Within ML-r²SCAN+rVV10, PRbS<sub>3</sub>(001) in P2<sub>1</sub>, monoclinic is found to have an ionization potential of 5.40 eV. Within ML-r²SCAN+rVV10, LiScS2 in Pmmn is found to have a mean electron mass of 0.63 electron masses. The (11-20) surface plane of sodium gold arsenide Na<sub>2</sub>AuAs in P6<sub>3</sub>/mmc, hexagonal was studied in ML-BEEF-vdW, on RPBE's structures, where its adsorption energy of O by BEEF-vdW equals 0.46 eV. N<sub>22</sub>Nb<sub>3</sub>Si<sub>8</sub>Ti<sub>2</sub>W<sub>5</sub> in P-6m2, hexagonal was studied in ML-GGA-PBEsol, where its bulk modulus equals 139 GPa. trigonal SiO<sub>2</sub>(10-10) with a tetragonal ZrSiSe(001) overlayer was studied in ML-r²SCAN+rVV10 (remark: this method failed a lab check), where its work of separation equals 0.78 J/m². Within ML-HSE, a Pu interstitial in cesium plutonium oxide Cs<sub>5</sub>PuO<sub>6</sub> in C2/m, monoclinic (remark: further charges may be stable) is found to have a transition level above valence band (0/-1) of 2.95 eV. Within an ML model of a learned potential, Sr<sub>28.6</sub>Si<sub>8.4</sub>Sc<sub>7</sub>O<sub>55.9</sub> glass is found to have a density of 4.04 g/cm³. Within ML-HSE, the (20-1) surface plane of copper vanadium oxide CuVO<sub>2</sub> in C2/m, monoclinic (from the bulk band edges) is found to have an ionization potential of 5.20 eV. Within ML-r²SCAN+rVV10, amorphous Y36As10Se14Te40 (remark: a learned potential made the glass) is found to have a density of 5.38 g/cm³. Within ML-r²SCAN+rVV10 with HSE06 band edges, a Cd-on-Dy antisite defect in cesium dysprosium cadmium telluride CsDyCdTe<sub>3</sub> in Cmcm, orthorhombic (in the growth limit that most favours this defect) (remark: further charges may be stable) is found to have a formation energy with Fermi level in mid gap of 0.19 eV. The (001) surface of Sc2Cu(SO4)2(SeO3)2 in P-1 (from the bulk band edges) was studied in ML-HSE, where its ionization potential equals 8.66 eV. Within ML-r²SCAN, the Li-Co-Ni compound LiCo<sub>2</sub>Ni<sub>8</sub> in C2/m, monoclinic is found to have an energy of formation of 0.00 eV per atom. C<sub>26</sub>H<sub>20</sub>CoN<sub>10</sub>S<sub>2</sub> in C2/m, monoclinic was studied in ML-r²SCAN and r²SCAN+rVV10, where its static permittivity equals 3.99. Si<sub>22.3</sub>Al<sub>16.2</sub>O<sub>46.7</sub>N<sub>14.8</sub> glass was studied in an ML model of a learned potential, where its density equals 2.68 g/cm³. Within an ML model of a dielectric-dependent hybrid + spin-orbit coupling, SrZr0.25Hf0.75O3/BiYO3 on SrTiO3(001) (remark: this method failed a lab check) is found to have an electron barrier from the first layer into the second of -1.11 eV. NiO<sub>6</sub>Sr<sub>2</sub>Te in P2<sub>1</sub>/c, monoclinic was studied in ML-HSE, where its predicted band gap equals 3.90 eV. La0.5Y0.5ScO3/AgSbO3 on BiAl0.5Y0.5O3(001) was studied in an ML model of a dielectric-dependent hybrid + spin-orbit coupling (remark: this method failed a lab check), where its hole barrier from the first layer into the second equals -0.66 eV. Within ML-r²SCAN, the amorphous SiO<sub>2</sub>/HfO<sub>2</sub> interface modified by an oxide layer of 75 at.% Gd and 25 at.% Ag on a cation basis (remark: a learned potential made the glass; this method failed a lab check; the HfO2 is largely crystalline) is found to have a threshold shift of -0.717 V. Within ML-r²SCAN+rVV10 with HSE06 band edges, β-BeO<sub>2</sub>H<sub>2</sub>(001) covered by rhombohedral RbIO<sub>3</sub>(11-20) is found to have a valence offset (film less substrate) of 1.18 eV. Within ML-r²SCAN on a learned potential's paths, diffusion of interstitial Au in B2 AuSc (path: the easiest) is found to have a migration barrier of 0.35 eV. Within ML-r²SCAN+rVV10, Os(0001) on Ti-ended Ti3SiC2(0001) (312 MAX structure) (remark: this method failed a lab check) is found to have a work of separation of 5.93 J/m². A P interstitial in BNa<sub>3</sub>P<sub>2</sub> in P2<sub>1</sub>/c, monoclinic was studied in ML-r²SCAN with HSE06 band edges (remark: further charges may be stable), where its transition level above valence band (0/-1) equals 1.15 eV. the strontium scandium tantalum sulfide Sr<sub>2</sub>ScTaS<sub>6</sub> in P2<sub>1</sub>/c, monoclinic was studied in ML-r²SCAN, without spin-orbit coupling, over all directions, where its mean electron mass equals 0.49 electron masses. A Li substitutional on Cd in silver cadmium indium sulfide AgCd<sub>2</sub>InS<sub>4</sub> in I-42m, tetragonal was studied in ML-HSE (remark: further charges may be stable), where its transition level above valence band (0/-1) equals 0.11 eV.